Neither calculated nor measured, every value below is a machine-learned model's estimate of what the named method would find. Some random noise has been added.

Based on ML-predicted HSE06, the pairwise binding energy for a pair of adjacent defects in AlAs (F-43m) comprising an extra Zr atom between lattice sites and a single S interstitial (remark: all defects neutral) is estimated at 2.1 eV.
With the ML-predicted HSE06 functional, the defect binding energy (pair and separate parts all uncharged, positive means bound) for rutile GeO2 with the Ag interstitial sitting right next to the Al-on-Ge substitution works out to about 3.55 eV.
The predicted relaxed work of separation (impurity left on the energetically preferred surface) for the Rh(111)/Sr-ended orthorhombic perovskite-type SrHfO3(101) boundary decorated with H at 0.38 monolayer coverage (remark: not checked against measurements), using ML-predicted r2SCAN, is about 0.9 J/m2.
Density functional theory with ML-predicted HSE06 puts the vacancy-dopant cluster binding energy (amount by which the neutral cluster lies below all its isolated neutral parts) for the SnSbV cluster in Ge (Fd-3m) at 1.94 eV.
In this work, the work of adhesion (energy per area to part the interface into relaxed surfaces, leaving the impurity where the energy is lower) for delafossite-type PdCoO2(01-12) covered first with O at a coverage of 0.17 ML and then with Os(0001) (remark: this method has passed no lab check, and failed one on pairs that react) at the ML-predicted r2SCAN+rVV10 level is 2.1 J/m².
Density functional theory with ML-predicted r2SCAN puts the bulk-to-interface segregation energy for B on the Si sublattice sitting between the BaGe6 (relaxed from COD 4341768) film and the Si(001) surface (remark: an idealized interface) at 0.17 eV.
